formula & space group & theory & B/G ratio \\
\hline
orthorhombic Fe$_5$O$_6$Al & Immm & ML-r²SCAN & 2.69 \\
rhombohedral Y$_8$C$_3$ON$_4$ & R-3m & ML-r²SCAN & 1.42 \\
cubic ScPdH$_2$ & F-43m & ML-r²SCAN & 4.41 \\
orthorhombic W$_3$TcSi$_8$ & Cmcm & ML-r²SCAN & 1.236 \\
orthorhombic EuBrF & Ama2 & ML-r²SCAN & 2.01 \\
hexagonal Eu$_{10}$Pa$_2$Ga$_5$Si$_5$ & P-6m2 & ML-r²SCAN & 1.50 \\
Ni2MoAsP & P4/mmm & ML-r²SCAN & 2.53 \\
ScPdIn2 & Cmcm & ML-r²SCAN & 2.75 \\
orthorhombic Y$_5$Mg$_2$Zn$_7$Pd$_8$ & Cmcm & ML-r²SCAN & 3.66 \\
hexagonal Y$_2$ThGa$_2$Ag$_4$Ru$_6$ & P-62m & ML-r²SCAN & 3.10 \\
Ba2Mg2Au3 & Cmm2 & ML-r²SCAN & 2.60 \\
tetragonal La$_{15}$Au$_4$Al & P4/mmm & ML-r²SCAN & 2.23 \\
MgSc2B6 & P6/mmm & ML-r²SCAN & 1.006 \\
Cu2La2O5 & C2/m & ML-r²SCAN & 2.21 \\
tetragonal Y$_2$MgZn$_7$ & P-4m2 & ML-r²SCAN & 2.90 \\
BaCa2IrO5 & Immm & ML-r²SCAN & 1.98 \\